Estimates from a network trained on simulations for known or invented materials (not simulated directly).

## NbON in P21/c
ML-r2SCAN meta-GGA results
average linear thermal expansion coefficient at 300 K: 5.2 10⁻⁶/K

## R-3m KErS2(10-14) on R-3c Ga2O3(01-12)
ML-r2SCAN+rVV10 with HSE06 band edges results
remark: 4f levels left out
barrier height for holes going from the film to the substrate: 2.04 eV

## O-terminated PtCoO2 (0001)/Sb (0001) interface
ML-r2SCAN+rVV10 results
remark: this method failed a lab check
interfacial cleavage energy: 1.62 J m-2

## Mo3Hf2 in P4/mmm, No. 123
ML-r2SCAN meta-GGA results
unscreened plasma frequency: 5.75 eV